Properties predicted by machine learning for known or invented materials (not first-principles results)

Within ML-DFT-r2SCAN, Ba2BiF8 (Imm2, orthorhombic) is found to have a hole mass of 8.0 m_e. Within ML-DFT-r2SCAN, Sc9In2Ga (P4/mmm, tetragonal) is found to have an energy of formation of -0.35 eV per atom. Within ML-DFT-r2SCAN, CsSrSbO3 (P3, trigonal) is found to have a predicted band gap of 3.48 eV. La2ZnFe2Ge3Br2N8 (P21/m, monoclinic) was studied in ML-DFT-HSE06, where its predicted band gap equals 2.78 eV.